Machine-learning estimates for real and hypothetical materials (not first-principles results).

Within ML-r2SCAN, orthorhombic zirconium diphosphide in Pnma, no. 62 is found to have a reflectance (dip in reflectance) of 45.1 %.